Machine-learning estimates, not calculations

Formula	Symmetry	System	Theory	Result
monoclinic ZrO2	P21/c	La on Zr's site next to a vacancy of Zr	estimated DFT-HSE06	complex binding energy for neutral pair from neutral constituents (positive = bound) 1.32 eV
zinc-blende AsGa	-	Ag_Ga-C_Ga pair	surrogate DFT-HSE06	complex binding energy for Ag_Ga^2- + C_Ga^+ -> (Ag_Ga-C_Ga)^- (positive = bound) 0.91 eV
hafnon (HfO4Si)	-	Cd_Hf-Ti_Hf pair	estimated DFT-HSE06	complex binding energy for Cd_Hf^2- + Ti_Hf^0 -> (Cd_Hf-Ti_Hf)^2- (positive = bound) 0.23 eV
InGaZnO4	P2/m	Se on O's site next to interstitial Be, an ordered alloy	surrogate DFT-HSE06	complex binding energy for neutral pair from neutral constituents (positive = bound) 0.13 eV
3C-CSi	-	C_Si-Cl_C pair	ML-estimated DFT-HSE06	complex binding energy for neutral pair from neutral constituents (positive = bound) 2.43 eV
bixbyite In2O3	Ia-3, #206	Be_i-H_i pair	ML-predicted DFT-HSE06	complex binding energy for Be_i^2+ + H_i^+ + 2 e⁻ -> (Be_i-H_i)^+ (positive = bound) -0.23 eV
wurtzite OZn	P6_3mc, #186	Se_O-Sn_Zn pair	ML-estimated DFT-HSE06	complex binding energy for Se_O^0 + Sn_Zn^+ + e⁻ -> (Se_O-Sn_Zn)^0 (positive = bound) -0.01 eV
alpha-Al2O3	R-3c, #167	V_O-C_i pair	estimated DFT-HSE06	complex binding energy for V_O^0 + C_i^2- -> (V_O-C_i)^2- (positive = bound) 1.6 eV
rutile SnO2	P42/mnm	Cl on O's site next to Li on Sn's site	surrogate DFT-HSE06	complex binding energy for neutral pair from neutral constituents (positive = bound) 4.42 eV
2H-MoS2	P6_3/mmc, #194	Te_S-Ti_Mo pair	ML-estimated DFT-HSE06	complex binding energy for Te_S^0 + Ti_Mo^2- -> (Te_S-Ti_Mo)^2- (positive = bound) 0.13 eV
monoclinic Ga2O3	-	Ge_Ga-Zn_Ga pair	estimated DFT-HSE06	complex binding energy for Fermi level in the middle of the gap (positive = bound) 0.52 eV
TeZn	F-43m, #216	V_Te-Li_i pair	ML-predicted DFT-HSE06	complex binding energy for V_Te^0 + Li_i^+ -> (V_Te-Li_i)^+ (positive = bound) 0.42 eV
cuprite Cu2O	-	C_O-V_Cu pair	ML-predicted DFT-HSE06	complex binding energy for C_O^0 + V_Cu^- -> (C_O-V_Cu)^- (positive = bound) 0.54 eV
baddeleyite-type HfO2	-	Ni_Hf-O_Hf pair	ML-predicted DFT-HSE06	complex binding energy for Ni_Hf^2- + O_Hf^2- -> (Ni_Hf-O_Hf)^4- (positive = bound) 0.02 eV
alpha-quartz O2Si	-	K_i-Li_i pair	ML-predicted DFT-HSE06	complex binding energy for Fermi level in the middle of the gap (positive = bound) -1.02 eV
hexagonal BN	-	Sn_B-N_i pair	ML-predicted DFT-HSE06	complex binding energy for neutral pair from neutral constituents (positive = bound) 3.4 eV
zinc-blende AlAs	F-43m	Cu on Al's site next to Te on As's site	ML-estimated DFT-HSE06	complex binding energy for Cu_Al^0 + Te_As^+ -> (Cu_Al-Te_As)^+ (positive = bound) 0.4 eV
diamond cubic Si	-	Al_Si-Zn_Si pair	surrogate DFT-HSE06	complex binding energy for Al_Si^- + Zn_Si^0 -> (Al_Si-Zn_Si)^- (positive = bound) 0.89 eV
zinc-blende GaP	F-43m, #216	Ag_Ga-Al_Ga pair	ML-predicted DFT-HSE06	complex binding energy for Fermi level in the middle of the gap (positive = bound) 0.04 eV
rutile (O2Ti)	-	F_O-Se_O pair	surrogate DFT-HSE06	complex binding energy for F_O^0 + Se_O^0 -> (F_O-Se_O)^0 (positive = bound) 0.07 eV
cubic O3Y2	-	K_Y-Ti_Y pair	estimated DFT-HSE06	complex binding energy for K_Y^+ + Ti_Y^+ -> (K_Y-Ti_Y)^2+ (positive = bound) 0.68 eV
ordered Hf0.5Zr0.5O2	Pc, #7	In_Zr-O_i pair, an ordered alloy	ML-estimated DFT-HSE06	complex binding energy for In_Zr^- + O_i^2+ -> (In_Zr-O_i)^+ (positive = bound) 0.72 eV
wurtzite AlN	-	Li_Al-Mn_Al pair	surrogate DFT-HSE06	complex binding energy for Li_Al^2- + Mn_Al^- -> (Li_Al-Mn_Al)^3- (positive = bound) -1.06 eV
zinc-blende GaSb	F-43m, #216	Al_Ga-Li_i pair	ML-predicted DFT-HSE06	complex binding energy for neutral pair from neutral constituents (positive = bound) -0.02 eV
alpha-OSn	-	Ag_Sn-Ga_Sn pair	ML-DFT-HSE06	complex binding energy for neutral pair from neutral constituents (positive = bound) 0.39 eV
rhombohedral AlLaO3	R-3c, #167	Ge_Al-Si_Al pair	ML-predicted DFT-HSE06	complex binding energy for Ge_Al^0 + Si_Al^+ -> (Ge_Al-Si_Al)^+ (positive = bound) 0.06 eV
β-Si3N4	P63/m	Hf on Si's site next to P on Si's site	ML-predicted DFT-HSE06	complex binding energy for neutral pair from neutral constituents (positive = bound) 0.95 eV
wurtzite GaN	P6_3mc, #186	S_N-Co_i pair	ML-DFT-HSE06	complex binding energy for S_N^+ + Co_i^+ -> (S_N-Co_i)^2+ (positive = bound) -0.58 eV
zinc-blende Si0.5Ge0.5	-	Pt_Ge-N_i pair, an ordered alloy	ML-predicted DFT-HSE06	complex binding energy for Pt_Ge^0 + N_i^+ -> (Pt_Ge-N_i)^+ (positive = bound) 0.91 eV
diamond-cubic Ge	-	defect pair of Si at a substitutional site and a vanadium interstitial defect	ML-predicted DFT-HSE06	complex binding energy for neutral pair from neutral constituents (positive = bound) 0.13 eV
O4SiZr	I4_1/amd, #141	Mg_Zr-Y_Si pair	ML-estimated DFT-HSE06	complex binding energy for neutral pair from neutral constituents (positive = bound) 1.61 eV
wurtzite BeO	-	Re_Be-H_i pair	ML-predicted DFT-HSE06	complex binding energy for Re_Be^2+ + H_i^+ -> (Re_Be-H_i)^3+ (positive = bound) -1.53 eV